# A fitted model's guesses for materials that may not exist

When amorphous Si46Ti34Al20 oxynitride with 6% N is calculated with an ML model of a learned potential, the specific mass is 2.9 g cm⁻³.
When a-GeAsSbTeSe (atomic ratio Ge:As:Sb:Te:Se = 22:3:6:15:54) is calculated with an ML model of a learned potential, the specific mass is 4.4 g cm⁻³.
We ran an ML model of a learned potential on a-Si–Sr–O–N (33.4 at.% Si, 4.6 at.% Sr, 43.4 at.% O and 18.6 at.% N) and found that its specific mass is 2.8 g cm⁻³.
We ran an ML model of a learned potential on a-Si–Mg–O–N (30.5 at.% Si, 9.1 at.% Mg, 41.1 at.% O and 19.3 at.% N) and found that its specific mass is 2.7 g cm⁻³.
When a-Al20.4Y15.3Si3.5O60.7 is calculated with an ML model of a learned potential, the specific mass is 3.9 g cm⁻³.
When a-GaGeSe (atomic ratio Ga:Ge:Se = 9:6:85) is calculated with an ML model of a learned potential, the specific mass is 4.2 g cm⁻³.
When a-Si–Al–Ta–O–N (26.3 at.% Si, 7 at.% Al, 3.7 at.% Ta, 44.1 at.% O and 18.9 at.% N) is calculated with an ML model of a learned potential, the specific mass is 3.2 g cm⁻³.
We ran an ML model of a learned potential on a-Si17.2La12.1Al7.3O63.4 and found that its specific mass is 3.9 g cm⁻³.
When amorphous Sb87Sr13 oxynitride with 19% N is calculated with an ML model of a learned potential, the specific mass is 5.0 g cm⁻³.
We ran an ML model of a learned potential on amorphous Si87Mg13 oxide and found that its specific mass is 2.2 g cm⁻³.
When amorphous Al42Si27Ta20La11 oxide is calculated with an ML model of a learned potential, the specific mass is 4.2 g cm⁻³.
We ran an ML model of a learned potential on a-SiAsSbS (atomic ratio Si:As:Sb:S = 4:4:9:83) and found that its specific mass is 2.5 g cm⁻³.
When a-SiO<sub>2</sub>–MgO–TiO<sub>2</sub> (85 mol% SiO<sub>2</sub>, 9 mol% MgO, 6 mol% TiO<sub>2</sub>) is calculated with an ML model of a learned potential, the specific mass is 2.2 g cm⁻³.
We ran an ML model of a learned potential on amorphous Ga45Te38S17 and found that its specific mass is 4.7 g cm⁻³.
When a-GeS (atomic ratio Ge:S = 26:74) is calculated with an ML model of a learned potential, the specific mass is 2.3 g cm⁻³.
When amorphous Y64Si30La6 oxide is calculated with an ML model of a learned potential, the specific mass is 4.6 g cm⁻³.
We ran an ML model of a learned potential on amorphous Ge49Te30S21 and found that its specific mass is 4.7 g cm⁻³.
We ran an ML model of a learned potential on a-GeSeS (atomic ratio Ge:Se:S = 30:19:51) and found that its specific mass is 2.8 g cm⁻³.
We ran an ML model of a learned potential on a-Si–La–Y–O–N (19.3 at.% Si, 18.5 at.% La, 1.6 at.% Y, 44.2 at.% O and 16.4 at.% N) and found that its specific mass is 4.8 g cm⁻³.
We ran an ML model of a learned potential on amorphous As33Sb27S27Te13 and found that its specific mass is 4.7 g cm⁻³.
We ran an ML model of a learned potential on a-Si–Ti–O–N (18.5 at.% Si, 17 at.% Ti, 51.6 at.% O and 12.9 at.% N) and found that its specific mass is 3.2 g cm⁻³.
We ran an ML model of a learned potential on a-SiAs (atomic ratio Si:As = 88:12) and found that its specific mass is 3.9 g cm⁻³.
We ran an ML model of a learned potential on a-Sr23.8Al17.2Si3.1O55.8 and found that its specific mass is 3.8 g cm⁻³.
We ran an ML model of a learned potential on amorphous Si52Sr48 oxynitride with 27% N and found that its specific mass is 3.7 g cm⁻³.
When a-Si–Al–O–N (26.5 at.% Si, 9.8 at.% Al, 55.4 at.% O and 8.3 at.% N) is calculated with an ML model of a learned potential, the specific mass is 2.5 g cm⁻³.
When a-GaGeSbTeSe (atomic ratio Ga:Ge:Sb:Te:Se = 13:5:17:53:12) is calculated with an ML model of a learned potential, the specific mass is 5.5 g cm⁻³.
When amorphous As59Sr23Y18 oxynitride with 5% N is calculated with an ML model of a learned potential, the specific mass is 4.2 g cm⁻³.
When amorphous La43As36Al21 oxide is calculated with an ML model of a learned potential, the specific mass is 4.9 g cm⁻³.
We ran an ML model of a learned potential on a-Al19.4Si13.1La4.9O62.6 and found that its specific mass is 3.2 g cm⁻³.
We ran an ML model of a learned potential on a-GeSiSeS (atomic ratio Ge:Si:Se:S = 5:9:41:45) and found that its specific mass is 2.8 g cm⁻³.
When a-Si20.6La7.8P5.4O66.3 is calculated with an ML model of a learned potential, the specific mass is 3.2 g cm⁻³.
We ran an ML model of a learned potential on amorphous Si45Mg35Sr20 oxide and found that its specific mass is 3.1 g cm⁻³.